Estimated by a model fitted to DFT

surrogate r2SCAN run on CoSi2 (space group Fm-3m), substitutional C on the Co sublattice diffusing with a Co vacancy, fluorite-type finished: kinetic barrier to long-range diffusion = 3.18 eV
surrogate HSE06 run on 4H-SiC, Cl on the C site paired with interstitial Co finished: binding energy (positive if they attract) (Cl_C(+3) + Co_i(+1) → Cl_C–Co_i(+4)) = -1.57 eV